Learned estimates of DFT results for materials that may not exist (not calculations).

ML-HSE06 with spin–orbit coupling predicts that the junction between GaSb0.75As0.25 and Ga0.5In0.5As, pseudomorphic on GaAs(001) (remark: this method failed a lab check) has an electron barrier from the first layer into the second of -0.53 eV.

ML-r2SCAN+rVV10 predicts that amorphous Ti60Ni20Hf16Al4 oxide (remark: a learned potential made the glass) has a density of 5.25 g/cm³.

ML-r2SCAN with HSE06 band edges predicts that a VSn2/Ge(110) Schottky junction (remark: this method failed a lab check) has an electron barrier of 0.69 eV.

ML-r²SCAN gives rhombohedral Mg2Sc5 in R-3 a plasma energy in r2SCAN of 1.79 eV.

ML-r2SCAN+rVV10 gives monoclinic NbAlInSe5 in C2 a predicted band gap of 0.08 eV.

ML-r2SCAN+rVV10 with HSE06 band edges predicts that SrCN2(01-12) on orthorhombic BaTiO3(010) has a valence offset (film less substrate) of 0.92 eV.

ML-r²SCAN predicts that orthorhombic Ba2SiSe4 in Pnma has a mean linear thermal expansion at 300 K of 20.3 ppm/K.

ML-r²SCAN gives orthorhombic Ni6Zn6PaSr in Immm a predicted band gap of 0.00 eV.

ML-HSE06 with spin–orbit coupling predicts that the junction between Zn0.25Cd0.5Mg0.25Te and Mg0.4375Hg0.5625Te, pseudomorphic on CdTe(110) (remark: this method failed a lab check) has a hole barrier from the first layer into the second of -0.13 eV.

ML-HSE06 predicts that monoclinic PaAl2Mg4Li5S12 in Pm has a predicted band gap of 3.02 eV.

ML-r²SCAN predicts that a-Co-Al-Nb-Zr (18 at.% Al, 17 at.% Nb and 5 at.% Zr, balance Co) (remark: a learned potential made the glass; the modulus is about 15% above a fully relaxed glass's) has a Young's modulus of 148 GPa.

ML-r²SCAN predicts that an amorphous SiO2–HfO2 dielectric stack incorporating a layer of Ac–Ga–O with cation fractions of 50% Ac and 50% Ga (remark: a learned potential made the glass; this method failed a lab check; the HfO2 is largely crystalline) has a threshold shift of -0.366 V.

ML-r2SCAN+rVV10 predicts that tetragonal ZrBeN2 in I-42d (temperature: 300) has a mean lattice thermal conductivity with one isotope of each element at 300 K by the Boltzmann equation in r2SCAN of 14.7 W/(m K).

ML-HSE06 predicts that FeCu8Ni4S11 in P3m1 has a predicted band gap of 0.00 eV.

ML-r2SCAN+rVV10 predicts that TaInS5 in bilayer form (remark: this method failed a lab check) has a work of separation of 0.305 J/m².

ML-r2SCAN+rVV10 gives triclinic Na12Te3S4O8 in P1 (at 300 kelvin) an isotopically pure lattice thermal conductivity of 0.94 W/(m K).

ML-r²SCAN gives the orthorhombic Tb2SrS4(410) surface in Pnma (remark: 4f levels left out) an ionization energy of 5.66 eV.

ML-r2SCAN+rVV10 with HSE06 band edges predicts that Er2O2Se(0001) on SnO(001) (remark: 4f levels left out) has a valence offset (film less substrate) of -0.36 eV.

ML-r²SCAN gives orthorhombic ordered Cd0.5Mg0.5Ag3 in Pnnm a bulk modulus of 92 GPa.

ML-r2SCAN+rVV10 predicts that the (110) surface of Cu2HgGeTe4 in I-42m has a surface energy of 0.51 J/m2.

ML-r²SCAN predicts that tetragonal MgPt7Ge2Bi2 in I4/mmm has a predicted band gap of 0.00 eV.

ML-HSE06 gives promethium substituting for nickel in cubic nickel(II) sulfide (NiS) in Fm-3m (remark: further charges may be stable; 4f levels left out) a transition level above valence band (+1/0) of 1.50 eV.

ML-r²SCAN gives amorphous Mn72Nb18Ta10 (remark: a learned potential made the glass) a formation energy of 0.22 eV/atom.

ML-r2SCAN+rVV10 with HSE06 band edges gives MgPd(111)/BaCu2O2(100) (remark: this method failed a lab check) an electron barrier of 0.83 eV.

ML-HSE06 with spin–orbit coupling gives the junction between AlSb and In0.5625Al0.4375As0.5P0.1875Sb0.3125, pseudomorphic on InP(001) (remark: this method failed a lab check) a hole barrier from the first layer into the second of 0.30 eV.

ML-r²SCAN gives a Ni3Al/a-ZrO2 stack (remark: a learned potential made the glass; this method failed a lab check) an effective work function of 4.17 eV.

ML-HSE06 with spin–orbit coupling gives Hg0.1875Zn0.8125S0.125Te0.875/Ge0.9375Sn0.0625 on GaAs0.0625P0.9375(001) (remark: this method failed a lab check) a hole barrier from the first layer into the second of -0.38 eV.

ML-r2SCAN+rVV10 predicts that amorphous Si85Ni15 oxynitride with 29% N (remark: a learned potential made the glass) has a density of 2.77 g/cm³.

ML-r²SCAN gives the tetragonal Mn2Sr3H9(112) surface in I4/mmm a surface energy of 0.72 J/m2.

ML-r2SCAN, quasi-harmonic to first order predicts that monoclinic TaNiLaCaO6 in Pc has a mean linear thermal expansion at 300 K by r2SCAN of 8.7 10⁻⁶/K.

ML-r2SCAN+rVV10 with HSE06 band edges predicts that nitrogen substituting for sulfur in orthorhombic BaTeS3 in Pnma (remark: further charges may be stable) has a transition level above valence band (0/-1) of 1.13 eV.

ML-r²SCAN gives hexagonal AgCaP in P63/mmc a hole mass of 0.175 m_e.